Neural-network predictions for possibly hypothetical materials (not calculations).

Q: What does ML-r²SCAN+rVV10 give for amorphous La2O3-HfO2-Y2O3 (32.7 mol% La2O3 and 3.4 mol% Y2O3, balance HfO2) (remark: a learned potential made the glass)?
A: The dens. is 7.57 g/cm³.